Estimates from a network trained on simulations for materials that may not exist.

We ran ML-r2SCAN on Nb6Ta3C6Sb2Cl4 in C2/m and found that its predicted bandgap energy is 0.00 eV.
When SrGa4S7 in Pmn2_1 is calculated with ML-r2SCAN+rVV10, the predicted bandgap energy is 3.04 eV.
We ran ML-TASK on caesium tetrachlorogallate in P-42c and found that its predicted bandgap energy is 6.71 eV.
We ran ML-r2SCAN+rVV10 on Tl4Br3F in Immm and found that its predicted bandgap energy is 2.20 eV.